Hf0.8Al0.2O1.38N0.35 in contact with Si
functional: ML-r²SCAN with hybrid band edges
remark: a learned potential made the glass; this method failed a lab check
conduction band offset (Hf0.8Al0.2O1.38N0.35 minus Si): 1.19 eV

amorphous B0.6Nd0.4O1.5 on monolayer WSe2
functional: ML-r²SCAN with hybrid band edges
remark: a learned potential made the glass; this method failed a lab check; 4f levels left out
conduction band offset (B0.6Nd0.4O1.5 minus WSe2): 2.57 eV

Y0.6Ge0.4O1.7 in contact with 1L-MoTe2
functional: ML-r²SCAN with hybrid band edges
remark: a learned potential made the glass; this method failed a lab check
conduction band offset (Y0.6Ge0.4O1.7 minus MoTe2): 1.69 eV

Ti0.9Zr0.1O1.71N0.19 in contact with 1L-MoS2
functional: ML-r²SCAN with hybrid band edges
remark: a learned potential made the glass; this method failed a lab check
conduction band offset (Ti0.9Zr0.1O1.71N0.19 minus MoS2): 0.43 eV

SmYO3 in contact with 4H-SiC
functional: ML-r²SCAN with hybrid band edges
remark: a learned potential made the glass; this method failed a lab check; 4f levels left out
conduction band offset (SmYO3 minus 4H-SiC): -0.23 eV

Sc0.9Ti0.1O1.55 in contact with Si
functional: ML-r²SCAN with hybrid band edges
remark: a learned potential made the glass; this method failed a lab check
conduction band offset (Sc0.9Ti0.1O1.55 minus Si): 1.26 eV

Zr0.8Dy0.2O1.9 in contact with GaP
functional: ML-r²SCAN with hybrid band edges
remark: a learned potential made the glass; this method failed a lab check; 4f levels left out
conduction band offset (Zr0.8Dy0.2O1.9 minus GaP): 1.04 eV

Si0.7Ga0.3O1.13N0.48 in contact with 4H-SiC
functional: ML-r²SCAN with hybrid band edges
remark: a learned potential made the glass; this method failed a lab check
conduction band offset (Si0.7Ga0.3O1.13N0.48 minus 4H-SiC): 1.23 eV

Y2Si2O7 in contact with 1L-WS2
functional: ML-r²SCAN with hybrid band edges
remark: a learned potential made the glass; this method failed a lab check
conduction band offset (Y2Si2O7 minus WS2): 2.55 eV

Sc0.5Al0.5O0.91N0.39 in contact with InGaAs2
functional: ML-r²SCAN with hybrid band edges
remark: a learned potential made the glass; this method failed a lab check
conduction band offset (Sc0.5Al0.5O0.91N0.39 minus InGaAs2): 2.53 eV

Sc0.7Zn0.3O1.35 in contact with 4H-SiC
functional: ML-r²SCAN with hybrid band edges
remark: a learned potential made the glass; this method failed a lab check
conduction band offset (Sc0.7Zn0.3O1.35 minus 4H-SiC): 0.08 eV

Si0.9Sr0.1O1.9 in contact with 1L-MoS2
functional: ML-r²SCAN with hybrid band edges
remark: a learned potential made the glass; this method failed a lab check
conduction band offset (Si0.9Sr0.1O1.9 minus MoS2): 2.94 eV